Machine-learning estimates, not calculations

Formula & Symmetry & System & Method & Result \\
\hline
monoclinic ZrO2 & P21/c & C_i-Cl_i complex & ML-estimated HSE06 & binding energy of the pair in charge state -2 0.69 eV \\
zinc-blende GaSb & - & interstitial Co atom and the Sb monovacancy on neighbouring sites & ML-predicted HSE06 & equilibrium binding energy at mid-gap 1.08 eV \\
Ge-I & - & nearest-neighbor pair of a Na atom at an interstitial site and Cl in place of one Ge atom & surrogate HSE06 & binding energy of the 0 complex 1.01 eV \\
tungstenite (WS2) & P63/mmc & W_i interstitial beside Al on the W site & ML-HSE06 & stabilization energy of the pair in Al_W(-2) + W_i(+1) → Al_W–W_i(-1) 3.13 eV \\
zinc-blende GaP & - & nearest-neighbour pair of interstitial Li and Cr at an interstitial site & ML-predicted HSE06 & binding energy for all-neutral constituents 0.69 eV \\
HfO2 & Pca21 & magnesium at a hafnium site next to substitutional sulfur on the oxygen sublattice & ML-estimated HSE06 & binding energy for Mg_Hf(-2) + S_O(0) → Mg_Hf–S_O(-2) 0.57 eV \\
wurtzite AlN & - & one Ga atom in place of a host Al atom with interstitial O as its nearest neighbour & surrogate HSE06 & pair binding energy at total charge -2 0.05 eV \\
zinc-blende InP & - & Cd_In substitution next to titanium replacing an indium atom & ML-HSE06 & Fermi-level-dependent binding energy at mid-gap 0.34 eV \\
wurtzite GaN & P63mc & Ge on Ga's site next to interstitial Na & ML-estimated HSE06 & Fermi-level-dependent binding energy at the valence band's top -0.47 eV \\
α-quartz SiO2 & P3221 & Li_i-N_i complex & ML-estimated HSE06 & binding energy with pair and constituents neutral 5.43 eV \\
zinc-blende ZnS & F-43m & C_S-Na_Zn complex & ML-HSE06 & charge-neutral pair binding energy 1.46 eV \\
β-Ga2O3 & C2/m & Si_O-W_Ga pair & estimated HSE06 & fixed-charge binding energy for Si_O(+4) + W_Ga(+2) → Si_O–W_Ga(+6) -2.08 eV \\
rhombohedral LaAlO3 & R-3c & As on Al's site next to Mg on Al's site & surrogate HSE06 & complex binding energy, As_Al(-2) + Mg_Al(-1) → As_Al–Mg_Al(-3) -0.17 eV \\
wurtzite ZnO & - & nearest-neighbour configuration of a single Zn vacancy and one Br atom in place of a host O atom & ML-predicted HSE06 & energy lowering upon pairing, Br_O(+1) + v_Zn(-2) → Br_O–v_Zn(-1) 2.22 eV \\
zinc-blende SiGe & F-43m & nearest-neighbor pair of a Zn_Si substitution and substitutional antimony on the silicon sublattice, an ordered alloy & ML-HSE06 & charge-conserving binding energy for Sb_Si(+1) + Zn_Si(-1) → Sb_Si–Zn_Si(0) 0.34 eV \\
zircon-type HfSiO4 & - & Co_i interstitial beside substitutional Y on the Si sublattice & estimated HSE06 & pair binding energy at total charge 0 0.73 eV \\
bixbyite In2O3 & - & single Cl interstitial directly beside a single Mg atom replacing In & ML-HSE06 & pair binding energy at total charge 0 0.92 eV \\
α-Al2O3 & R-3c & interstitial Fe next to interstitial Li & ML-HSE06 & equilibrium binding energy at the valence band's top -0.97 eV \\
bixbyite Y2O3 & - & K on Y's site next to Sc on Y's site & surrogate HSE06 & binding energy (positive if they attract) (K_Y(0) + Sc_Y(+1) → K_Y–Sc_Y(+1)) 0.78 eV \\
2H-WSe2 & P63/mmc & Zn occupying one W site immediately neighbouring a single N atom replacing Se & estimated HSE06 & binding energy for N_Se(-1) + Zn_W(-1) → N_Se–Zn_W(-2) -0.15 eV \\
bulk 2H-MoS2 & - & interstitial Be next to one Sn atom in place of a host Mo atom & ML-predicted HSE06 & complex binding energy for total charge 0 2.14 eV \\
ZrSiO4 & I41/amd & one Al atom in place of a host Si atom immediately neighbouring substitutional Cu on the Si site & estimated HSE06 & complex binding energy, Al_Si(0) + Cu_Si(+1) → Al_Si–Cu_Si(+1) 0.58 eV \\
InGaZnO4 & P2/m & 1NN complex of the Sn_In substitutional defect with H at an interstitial site, an ordered alloy & surrogate HSE06 & reaction energy gain for Sn_In(+1) + H_i(+1) → Sn_In–H_i(+2) -0.39 eV \\
hexagonal La2O3 & - & Cl on O's site next to I on O's site & surrogate HSE06 & binding energy (positive if they attract) (Cl_O(+3) + I_O(+3) → Cl_O–I_O(+6)) -0.35 eV \\
4H-SiC & P63mc & K-on-Si substitution next to S on the C sublattice & ML-HSE06 & binding energy (attraction positive) for K_Si(0) + S_C(+2) → K_Si–S_C(+2) 1.21 eV \\
β-Si3N4 & P63/m & Cd in place of one Si atom paired with interstitial O & ML-estimated HSE06 & binding energy of the pair in charge state 0 0.94 eV \\
Hf0.5Zr0.5O2 in hafnia's polar orthorhombic form, with Hf and Zr in alternate (001) planes & - & Si replacing a Hf atom next to an extra, interstitial Cu atom & surrogate HSE06 & binding energy for Si_Hf(0) + Cu_i(-1) → Si_Hf–Cu_i(-1) 1.56 eV \\
silicon & - & nearest-neighbor pair of interstitial H and interstitial Fe & ML-estimated HSE06 & charge-conserving binding energy for Fe_i(0) + H_i(+1) → Fe_i–H_i(+1) 0.71 eV \\
Si2N2O & Cmc21 & substitutional Zr on the Si sublattice next to an extra, interstitial F atom & ML-predicted HSE06 & binding energy in the neutral charge state 0.98 eV \\
zinc-blende GaAs & - & Zn on Ga's site next to interstitial As & ML-estimated HSE06 & Fermi-level-dependent binding energy at mid-gap 0.68 eV \\
anatase TiO2 & - & La on Ti's site next to Re on Ti's site & estimated HSE06 & stabilization energy of the pair in La_Ti(0) + Re_Ti(+3) → La_Ti–Re_Ti(+3) 0.05 eV \\
zinc-blende AlAs & - & Mo replacing an Al atom paired with a H_i interstitial & ML-HSE06 & fixed-charge binding energy for Mo_Al(0) + H_i(+1) → Mo_Al–H_i(+1) 0.9 eV \\